C15 KBi₂ / ML-DFT-PBEsol / intrinsic resistivity at 300 K: 27.5 μΩ·cm
C15 PrMg₂(111) on cubic KZnF₃(100) / ML-r2SCAN+rVV10 (remark: this method failed a lab check) / W_sep: 2.27 J m-2
Y₃Ru₃Mg₈ (Immm, No. 71) / ML-DFT (r2SCAN) / bare plasma frequency ωpl: 3.11 eV
Zr₂Cu₂Mo₆O₁₃ (P2₁/c, No. 14) / ML-DFT (r2SCAN) / predicted energy gap: 0.16 eV
amorphous Ge0.7Si0.3O2 on Si / ML-r2SCAN with hybrid band edges (remark: a learned potential made the glass; this method failed a lab check) / electron barrier height: 1.29 eV
CaIr₂Al₅ (Immm, No. 71) / ML-DFT (r2SCAN) / enthalpy of formation: -0.74 eV/atom
Be₉Fe₆CoNi₃Sn (P6̄m2, No. 187) / ML-DFT (r2SCAN) / predicted energy gap: 0.00 eV
melt-quenched amorphous Zn₀.₆₇W₀.₂₂Ga₀.₁₁O₁.₅ / ML-DFT (r2SCAN) (remark: a learned potential made the glass) / static dielectric constant: 12.8
AgAlP₂S₆ (C2, No. 5), at 300 K / ML-r2SCAN+rVV10 / lattice thermal conductivity κl in the absence of isotopic disorder: 1.39 W/(m K)
V₃Sb contact to diamond(110) / ML-r2SCAN with HSE06 band edges (remark: this method failed a lab check) / ΦBn: 4.32 eV
hexagonal TaSi₂(101̄0) contact on tetragonal HgCdTe₂(100) [zincblende (110)] / ML-r2SCAN+rVV10 with HSE06 band edges (remark: this method failed a lab check) / ΦBn: -0.26 eV
Th₃Zn₄Al₇ (C2/m, No. 12) / ML-DFT (r2SCAN) / modulus of rigidity: 60 GPa
LaPb₃ contact to Si(110) / ML-DFT (r2SCAN) / interfacial energy γ: 0.63 J m-2
ThHTeI (R3m) / ML-r2SCAN+rVV10 / CBM effective mass: 1.02 m₀
body-centered tetragonal In(110) contact on cubic BaSnO₃(100) / ML-r2SCAN+rVV10 with HSE06 band edges (remark: this method failed a lab check) / ΦBn: -0.38 eV
melt-quenched amorphous Ge₀.₅₆As₀.₄₄ / ML-r2SCAN with HSE06's shift (remark: a learned potential made the glass; this method failed a lab check) / predicted optical band gap (Tauc): 0.54 eV
ordered Hf₂Al₀.₅Ga₀.₅ (I422, No. 97) / ML-DFT (r2SCAN) / predicted energy gap: 0.00 eV
CuGa4Sb4S (R3m), (11-20) surface / ML-r2SCAN+rVV10 / surface energy σ: 0.60 J m-2
RbCuZrSe₃ (Cmcm, No. 63) / ML-DFT (r2SCAN) / r2SCAN-calculated ε_inf: 8.7
PbSiO₃ (I4/m, No. 87), at 300 K / ML-DFT (r2SCAN) / lattice thermal conductivity κl in the absence of isotopic disorder: 1.43 W/(m K)
Ca₃MgO₄ (Cmmm, No. 65), Li_Mg defect, in the growth that favours it most / ML-r2SCAN with HSE06 band edges (remark: further charges may be stable) / formation energy (EF = Eg/2): -0.87 eV
largely disordered LaPt/amorphous Al₂O₃, interfacial oxygen 7 nm⁻² / ML-DFT (r2SCAN) (remark: a learned potential made the glass) / W_sep (unrelaxed): 2.89 J m-2
melt-quenched amorphous Co-Mg-H (20 at.% Mg and 10 at.% H, balance Co, 2.901 g/cm3) / ML-r2SCAN+rVV10 (remark: a learned potential made the glass) / Young's modulus: 188 GPa
Ga₀.₅₆₂₅Al₀.₄₃₇₅Sb/AlSb₀.₄₃₇₅As₀.₅₆₂₅ on InP(001) / ML-HSE06+SOC (remark: this method failed a lab check) / conduction band discontinuity ΔEc (positive if higher in AlAs₀.₅₆₂₅Sb₀.₄₃₇₅): -0.12 eV